ML estimates for known or invented materials:

We ran ML-r2SCAN+rVV10 on the Td-WTe2/gallium(II) sulfide monolayer junction and found that its Wad (unrelaxed) is 0.2 J/m2.